Machine-learning estimates, not calculations

film of PtCoO2(0001) on NiS(11-20) / surrogate r2SCAN+rVV10 / work of separation per unit area 3.7 J m⁻²
Ba(110) on SiO2(111) (α-cristobalite structure) / surrogate r2SCAN+rVV10 (remark: this method failed a lab check: a work of adhesion's change between two substrates) / interface separation energy 1.5 J m⁻²
film of Al(110) on Ag(100) / surrogate r2SCAN+rVV10 / work of separation per unit area 1.8 J m⁻²
Im-3m Fe(110) on Pm-3m TiRu(110) / surrogate r2SCAN+rVV10 / work of separation per unit area 4.6 J m⁻²
film of Sc5Si3(10-10) on MgBr2(0001) / surrogate r2SCAN+rVV10 (remark: this method failed a lab check: work of separation) / work of separation per unit area 0.4 J m⁻²
film of AlTi4N3(0001) on Cu2GeTe3(010) / surrogate r2SCAN+rVV10 / work of separation per unit area 2.7 J m⁻²
film of Au(110) on GaAs(100) / surrogate r2SCAN+rVV10 (remark: this method failed a lab check: work of separation) / work of separation per unit area 1.7 J m⁻²
film of MoP2(111) on Hf5Si3(10-11) / surrogate r2SCAN+rVV10 / work of separation per unit area 3.1 J m⁻²
film of PtAl(111) on Nd2O2Se(0001) / surrogate r2SCAN+rVV10 (remark: this method failed a lab check: work of separation) / work of separation per unit area 1.8 J m⁻²
film of Y2C(10-14) on TaP(001) / surrogate r2SCAN+rVV10 / work of separation per unit area 3.3 J m⁻²
film of RuP2(001) on trigonal GeO2(10-10) / surrogate r2SCAN+rVV10 / work of separation per unit area 2.8 J m⁻²
film of Zr3O(10-11) on BaO(100) / surrogate r2SCAN+rVV10 (remark: this method failed a lab check: work of separation) / work of separation per unit area 1.4 J m⁻²
Im-3m Fe(110) on Pm-3m FeRh(110) / surrogate r2SCAN+rVV10 / work of separation per unit area 4.8 J m⁻²
film of SrSn(111) on SiC2N4(100) / surrogate r2SCAN+rVV10 (remark: this method failed a lab check: work of separation) / work of separation per unit area 0.9 J m⁻²
film of Ni3N(11-21) on Cu3Au(110) / surrogate r2SCAN+rVV10 / work of separation per unit area 3.2 J m⁻²
film of Ag(100) on CuAl2(110) / surrogate r2SCAN+rVV10 / work of separation per unit area 2.1 J m⁻²
film of NbPd3(001) on Zr2InN(0001) / surrogate r2SCAN+rVV10 / work of separation per unit area 4.8 J m⁻²
I4/mcm Hf2Ge(211) on Fm-3m Pt(100) / surrogate r2SCAN+rVV10 / work of separation per unit area 5.7 J m⁻²
film of Ta3B2(100) on NiF2(110) / surrogate r2SCAN+rVV10 (remark: this method failed a lab check: work of separation) / work of separation per unit area 1.4 J m⁻²
film of Pt(100) on Ba2ZnO3(001) / surrogate r2SCAN+rVV10 (remark: this method failed a lab check: work of separation) / work of separation per unit area 1.5 J m⁻²
P4/mmm PdHg(101) on P-3m1 Ni2In3(01-11) / surrogate r2SCAN+rVV10 / work of separation per unit area 1.9 J m⁻²
interface between Rh(001) and AlPO4(10−12) / surrogate r2SCAN+rVV10 (remark: this method failed a lab check: a work of adhesion's change between two substrates) / interface separation energy 1 J m⁻²
film of Sc2C(01-11) on LiC(101) / surrogate r2SCAN+rVV10 (remark: this method failed a lab check: work of separation) / work of separation per unit area 1.5 J m⁻²
Fm-3m Al(100) on P4/nmm HfSiS(001) / surrogate r2SCAN+rVV10 / work of separation per unit area 0.5 J m⁻²
Fm-3m ThP(100) on P212121 BeO2H2(001) / surrogate r2SCAN+rVV10 (remark: this method failed a lab check: work of separation) / work of separation per unit area 0.6 J m⁻²
film of WSi2(110) on LiGa(111) / surrogate r2SCAN+rVV10 / work of separation per unit area 2 J m⁻²
film of Bi2GeO5(100) on GaSe(0001) [P63/mmc] / surrogate r2SCAN+rVV10 / work of separation per unit area 0.2 J m⁻²
film of SrRuO3(010) on Mo(111) / surrogate r2SCAN+rVV10 / work of separation per unit area 4.5 J m⁻²
film of hexagonal La(0001) on BP(110) / surrogate r2SCAN+rVV10 (remark: this method failed a lab check: work of separation) / work of separation per unit area 2.5 J m⁻²
film of HfC(100) on Y4C5(010) / surrogate r2SCAN+rVV10 / work of separation per unit area 1.9 J m⁻²
Pm-3m ScPd3(100) on P-62m SrP(10-10) / surrogate r2SCAN+rVV10 (remark: this method failed a lab check: work of separation) / work of separation per unit area 2.2 J m⁻²
interface between Pt(111) and Nb-terminated NbB2(0001) / surrogate r2SCAN+rVV10 (remark: this method has passed no lab check, and failed one on pairs that react) / interface separation energy 6.1 J m⁻²